Neural-network predictions for possibly hypothetical materials (not simulated directly).

We ran ML-r2SCAN+rVV10 on Im-3m Li(110) on Pna21 MgSiN2(100) (remark: this method failed a lab check) and found that its W_sep is 1.78 J/m2.

When cubic GaSb(110) on top of hexagonal Re(10-10), lattice match 2 is calculated with ML-r2SCAN+rVV10 (remark: this method failed a lab check), the W_sep is 2.65 J/m2.

When TiAl3-type NbGa3(001) on top of hexagonal WSe2(0001) is calculated with ML-r2SCAN+rVV10 (remark: this method failed a lab check), the W_sep is 0.62 J/m2.

When cubic CaF2(110) on top of fcc Cu(110) is calculated with ML-r2SCAN+rVV10 (remark: this method failed a lab check), the W_sep is 0.85 J/m2.

We ran ML-r2SCAN+rVV10 on P63/mmc Mg(0001) on I41/amd TaBO4(110) (remark: this method failed a lab check) and found that its W_sep is 1.20 J/m2.

We ran ML-r2SCAN+rVV10 on cubic RbBr(100) on top of cubic CaS(100) (remark: this method failed a lab check) and found that its W_sep is 0.35 J/m2.

When face-centered cubic Au(111) on top of layered hexagonal MgMoN2(10-12), lattice match 2 is calculated with ML-r2SCAN+rVV10 (remark: this method failed a lab check), the W_sep is 2.04 J/m2.

When orthorhombic Nb2B3(010) on top of cubic TiN(100) is calculated with ML-r2SCAN+rVV10 (remark: this method failed a lab check), the W_sep is 3.08 J/m2.

We ran ML-r2SCAN+rVV10 on Fm-3m Co2FeSi(110) on P212121 As2O5(101) (remark: this method failed a lab check) and found that its W_sep is 1.86 J/m2.

When face-centered cubic Au(100) on top of orthorhombic Li2PdO2(001) is calculated with ML-r2SCAN+rVV10 (remark: this method failed a lab check), the W_sep is 0.82 J/m2.

We ran ML-r2SCAN+rVV10 on rhombohedral ZnPdF6(01-12) on top of tetragonal VNi3(001) (remark: this method failed a lab check) and found that its W_sep is 4.52 J/m2.

When cubic CuBr(100) on top of tetragonal AlInP2(001) [zincblende (100)] is calculated with ML-r2SCAN+rVV10 (remark: this method failed a lab check), the W_sep is 1.15 J/m2.